rhombohedral Mn1 O2 Pd1 [R$\bar{3}$m], O vacancy diffusion, path: the easiest; ML-r²SCAN+U on a learned potential's paths; barrier height for migration 2.76 eV
orthorhombic Hg5 O4 S1 [Imm2]; ML-r²SCAN+rVV10; shear modulus of elasticity 9.5 GPa
Ag(111)/scheelite-structured BaWO$_{4}$(101) interface; ML-r²SCAN+rVV10 (remark: this method failed a lab check); interfacial cleavage energy 0.42 J/m^2
tetragonal Au2 Cs1 P2 [I4/mmm]; ML-r²SCAN+rVV10; shear modulus of elasticity 22.5 GPa
orthorhombic Cd1 In3 Li3 N3 P3 Zn2 [Pmm2], carriers: both; ML-HSE06 with spin-orbit coupling where it matters, averaged at 300 K; direction-averaged hole mass from HSE06 0.38 m₀
CuAu(101)/X1 oxyorthosilicate-structured La$_{2}$SiO$_{5}$(100) interface; ML-r²SCAN+rVV10 with HSE06 band edges; n-type SBH 3.19 eV
crystalline Hf$_{3}$TaC$_{4}$ gate on a-HfO$_{2}$; ML-r2SCAN (remark: a learned potential made the glass; this method failed a lab check); effective work function 4.08 eV
triclinic C$_{14}$H$_{30}$N$_{4}$O$_{10}$ [P$\bar{1}$]; ML-r2SCAN; total (electronic + ionic) dielectric constant 4.25
Zn5Fe13Rh16 [I4/mmm]; ML-r2SCAN; estimated electronic band gap 0.00 eV
triclinic Hg1 O1 S1 Se1 Te1 [P$\bar{1}$]; ML-HSE06; estimated electronic band gap 1.95 eV
tetragonal Al14 Ba12 O33 [I$\bar{4}$], O$_{i}$ defect, in the growth regime where the defect forms most readily; ML-r²SCAN with HSE06 band edges (remark: further charges may be stable); defect formation enthalpy with the Fermi energy at midgap 1.00 eV
monoclinic Au1 In2(131) surface [C2/m]; ML-r2SCAN; E$_{surf}$ 0.56 J/m^2
rhombohedral zinc metatitanate (ZnTiO$_{3}$) [R$\bar{3}$], Nb$_{Ti}$ defect; ML-r²SCAN with HSE06 band edges (remark: further charges may be stable); donor level (+1/0) above E$_{v}$ 4.03 eV
tetragonal Hf4 Li1 Ni15 Sn5 Ti2 [I4/mmm]; ML-r2SCAN; plasma frequency 2.57 eV
trigonal Br2 Ir2 Sb1(0001) surface [P$\bar{3}$m1]; ML-PBEsol; work function Φ 5.19 eV
largely disordered Mg$_{3}$Sb gate on a-Al$_{2}$O$_{3}$, with 2 interfacial O atoms per nm²; ML-r2SCAN (remark: a learned potential made the glass); unrelaxed interfacial separation energy per unit area 2.58 J/m^2
interface of β-Ga$_{1.75}$In$_{0.25}$O$_{3}$ with β-AlGa$_{0.75}$In$_{0.25}$O$_{3}$ (substrate: β-Al$_{1.5}$Ga$_{0.5}$O$_{3}$(001)); an ML model of a dielectric-dependent hybrid+SOC (remark: this method failed a lab check); conduction band lineup (β-AlIn$_{0.25}$Ga$_{0.75}$O$_{3}$ measured from β-In$_{0.25}$Ga$_{1.75}$O$_{3}$) 0.78 eV
orthorhombic As4 Cd2 Sn1 [Pnma]; ML-r²SCAN and r²SCAN+rVV10; total (electronic + ionic) dielectric constant 17.9
monoclinic Dy2 Se6 Sr3 [C2/c], Dy$_{i}$ defect; ML-r²SCAN with HSE06 band edges (remark: further charges may be stable; 4f levels left out); acceptor level (0/-1) above E$_{v}$ 2.86 eV
orthorhombic Ba2 In3 Sb1 [Pmm2]; ML-r2SCAN; estimated electronic band gap 0.00 eV
amorphous Si89Ti11 oxynitride with 23% N; ML-r2SCAN (remark: a learned potential made the glass); estimated band gap including tail states 2.17 eV
HfAuGa [P4/mmm]; ML-r2SCAN; estimated electronic band gap 0.00 eV
MnNiSi2 [P21], neutral Ni vacancy, Ni-rich; ML-r2SCAN; formation energy 1.43 eV
amorphous tin tellurium aluminum oxide (Te/(Sn+Te+Al) = 0.37, Al/(Sn+Te+Al) = 0.2); ML-r²SCAN+rVV10 (remark: a learned potential made the glass); Young modulus 87 GPa